Note: every value here is a machine-learned estimate of the named method's result; none was calculated or measured. Some random noise has been added.

Going by ML-estimated r2SCAN, the segregation energy (energy change on moving the dopant from inside the semiconductor to its most stable interface site) for Te on the Si sublattice at the Si(001) face beneath a layer of ScGe (remark: an idealized interface) should be -2.93 eV.
Estimated segregation energy per atom (most stable interface position minus a position inside the semiconductor) for one C atom in place of a host Si atom placed at the amorphous SiO1.22N0.52-on-Si(001) interface (remark: an idealized interface; a learned potential made the glass) (ML-estimated r2SCAN): about -0.90 eV.
ML-estimated r2SCAN | an interface between EuSi2 and Si(001) containing substitutional Ga on the Si site (remark: an idealized interface) | segregation energy (energy change on moving the dopant from inside the semiconductor to its most stable interface site) | -1.3 eV
With the ML-estimated r2SCAN functional, the interface segregation energy (referenced to the dopant inside the semiconductor, negative if the best interface site attracts it) for the BaGe/Si(001) interface with interstitial W (remark: an idealized interface) works out to about -1.0 eV.
This section concerns the Al interstitial at the Si(001) face beneath a layer of La (remark: an idealized interface), whose interfacial dopant segregation energy in ML-estimated r2SCAN is -2.5 eV.
The table lists the ML-estimated r2SCAN dopant segregation energy (positive if the dopant prefers the semiconductor interior to every interface site) for Ni at an interstitial site at the interface of amorphous Ta0.6Si0.4O2.3 on Si(001) (remark: an idealized interface; a learned potential made the glass) as 0.0 eV.
Based on ML-estimated r2SCAN, the solute segregation energy (energy with the dopant at its preferred interface site less that with it in the semiconductor) for interstitial Ni placed at the Rh2P (relaxed from COD 1539071)-on-SiGe(110) interface (remark: an idealized interface) is estimated at -1.9 eV.
What does ML-estimated r2SCAN give for the interface segregation energy (lowest-energy interface site minus semiconductor bulk site) of B at a site normally held by Si in the interfacial region of TaB2/Si(001) (remark: an idealized interface)? -0.57 eV.
The interface segregation energy (referenced to the dopant inside the semiconductor, negative if the best interface site attracts it) for one Se atom in place of a host Si atom at the interface of Bi on Si(001) (remark: an idealized interface), according to ML-estimated r2SCAN, is -1.5 eV.
The ML-estimated r2SCAN value of the interfacial segregation energy (energy at the preferred interface site, taking the semiconductor interior as zero) for the Ti interstitial at the interface of Ge(001) with an overlayer of V (remark: an idealized interface) is -3.07 eV.
According to ML-estimated r2SCAN, the solute segregation energy (energy with the dopant at its preferred interface site less that with it in the semiconductor) for one Mg atom in place of a host Si atom at the interface of ScRh3 on Si(001) (remark: an idealized interface) equals -3.3 eV.
For a system consisting of B on the Si sublattice at the plane of contact between Lu and Si(111) (remark: an idealized interface), the ML-estimated r2SCAN minimum segregation energy (interface minus semiconductor interior, at the most favourable site) is -1.2 eV.
Question: For the Na interstitial at the interface of Eu (bcc) on Si(001) (remark: an idealized interface), what is the bulk-to-interface transfer energy (dopant energy at the best interface site minus that in the semiconductor) in ML-estimated r2SCAN? Answer: about -1.7 eV.
The ML-estimated r2SCAN number for the interfacial segregation energy (energy at the preferred interface site, taking the semiconductor interior as zero) of one Ag atom in an interstitial position at the junction of ScIr and Si(111) (remark: an idealized interface) is -2.52 eV.
The predicted minimum segregation energy (interface minus semiconductor interior, at the most favourable site) for vanadium at an interstitial site at the boundary between SiGe(001) and a film of ZrMo2 (remark: an idealized interface), using ML-estimated r2SCAN, is -2.3 eV.
This section concerns one Hf atom in an interstitial position at the boundary between Ge(110) and a film of ScCu (remark: an idealized interface), whose segregation energy in ML-estimated r2SCAN is about -3.34 eV.
